These calculated values have been blurred a little, so none is exact

At the approximate HSE06 level, the Sr–C complex (Sr(Hf)–C(O)) in monoclinic hafnium oxide (remark: the host may rearrange around C_O–Sr_Hf(+1)) shows a pairing energy ((C(O)-Sr(Hf))⁺¹ formed from C(O)⁺³ + Sr(Hf)⁻², isolated defects minus complex) of 1.81 eV.